A fitted model's guesses for known or invented materials (not first-principles results):

ML-DFT (r2SCAN) run on tetragonal InAsO4 (space group I-4), (001) surface plane, from the bulk band edges finished: ionization potential = 9.38 eV
ML-DFT (r2SCAN) run on hexagonal Sc2SiB (space group P6_3/mmc), (10-10) surface plane finished: surface energy = 1.15 J/m²
ML-DFT (r2SCAN) run on orthorhombic P3V6Ge (space group Cmmm), (151) surface plane finished: adsorption energy of CO by r2SCAN = -2.49 eV
ML-DFT (r2SCAN) run on monoclinic Li2Cu2PuS4 (space group C2/m) (remark: without LO-TO splitting) finished: top optical phonon = 381 cm⁻¹
ML-DFT (r2SCAN) run on tetragonal Ti8In4Ga6Cu18W3 (space group P4/mbm), (201) surface plane finished: surface energy = 1.74 J/m²
ML-DFT (r2SCAN) run on cubic Ca7Ce8CrRe8H48 (space group F-43m) finished: energy of formation = -0.56 eV per atom
ML-r2SCAN on a learned potential's paths run on Li3VP2O9 (space group R-3), Li migration by the interstitial mechanism, charge: 1, path: the easiest finished: migration barrier = 0.38 eV
ML-hybrid DFT (HSE06) run on tetragonal U5SnTe2 (space group I4/mmm) finished: estimated band gap = 0.00 eV
ML-DFT (r2SCAN) run on RbCuAlF6 (space group Imma) finished: mean electron mass = 14.1 electron masses
ML-r2SCAN+rVV10 run on monoclinic CaV2O6·2H2O (space group C2/m) finished: estimated band gap = 3.27 eV
ML-r2SCAN with HSE06 band edges run on monoclinic SrBi6S4(PS4)4 (space group Cm), Bi on the Sr site (remark: further charges may be stable) finished: transition level above valence band (+1/0) = 1.92 eV
ML-DFT (r2SCAN) run on tetragonal Mg3Zn6Ni2Au4 (space group P-4m2) finished: plasma frequency = 6.11 eV
ML-r2SCAN+rVV10 with HSE06 band edges run on Ca3SnO (space group Pm-3m), interstitial O, in the growth that favours it most (remark: further charges may be stable) finished: formation energy with Fermi level in mid gap = 2.01 eV
ML-DFT (r2SCAN) run on Cs3AlO3 (space group P21/c) finished: electronic permittivity by r2SCAN = 3.13
ML-DFT (r2SCAN) run on orthorhombic Ga6Sn2Ge3Pt (space group Immm) finished: bulk modulus = 69 GPa
ML-r2SCAN+D3 run on Te-Ga-Sb glass (13 at.% Ga and 6 at.% Sb, balance Te) (remark: a learned potential made the glass) finished: formation energy = -0.03 eV/atom
ML-r2SCAN+rVV10 run on orthorhombic Sc6RuAs2 (space group Cmcm) finished: estimated band gap = 0.00 eV
ML-r2SCAN+rVV10 run on orthorhombic Mg4Te3S (space group Pmm2) finished: mean lattice thermal conductivity with one isotope of each element at 300 K by the Boltzmann equation in r2SCAN = 8.6 W/(m K)
ML-DFT (r2SCAN) run on Mo4BN (space group Imma), neutral B vacancy, B-rich finished: defect formation energy = 1.48 eV
ML-DFT (LDA) run on triclinic Ta2MnVSb2 (space group P1) finished: shear modulus = 76 GPa
ML-DFT (r2SCAN) run on monoclinic La2YZrAs4 (space group P2/m) finished: shear modulus = 54 GPa
ML-r2SCAN+rVV10 run on Fm-3m Xe(110) on C2/m As2Te3(001), fit 2 (remark: this method failed a lab check) finished: work of separation = 0.15 J/m²
an ML model of a dielectric-dependent hybrid with spin–orbit coupling run on Ba0.5Sr0.5ZrO3–NaSbO3 heterointerface on AgNbO3(001) (remark: this method failed a lab check) finished: electron barrier from the first layer into the second = -2.78 eV
ML-DFT (r2SCAN) run on monoclinic Sc2Ti2C3 (space group C2/m), (001) surface plane finished: work function = 3.31 eV
ML-r2SCAN+rVV10 with HSE06 band edges run on SrF2 (110)–Ir (001) interface finished: electron barrier = 4.50 eV
ML-HSE06 with spin–orbit coupling run on CdMgSe (Cd fraction 0.0625)–In0.5625Al0.4375As0.9375P0.0625 heterointerface on InP(001) (remark: this method failed a lab check) finished: electron barrier from the first layer into the second = -0.44 eV
ML-DFT (r2SCAN) run on cubic Mo (space group Im-3m), isolated Si solute atom finished: heat of solution from its element = -0.54 eV
ML-r2SCAN with HSE06 band edges run on AgC4NH3I (space group P-1), interstitial Ag, in the growth that favours it most (remark: further charges may be stable) finished: formation energy with Fermi level in mid gap = 1.06 eV
ML-DFT (r2SCAN) run on orthorhombic Ba2SbAg4Bi4 (space group Immm), (001) surface plane finished: surface energy = 0.45 J/m²
ML-r2SCAN with HSE06 band edges run on MoNi4/Si (100) (remark: this method failed a lab check) finished: electron barrier = 0.55 eV
ML-DFT (r2SCAN) run on orthorhombic Mn13Ge3 (space group Amm2) finished: estimated band gap = 0.00 eV
ML-HSEsol run on Ca21Y7Mg3ScSb24 (space group Pc) (remark: without LO-TO splitting) finished: top optical phonon = 263 cm⁻¹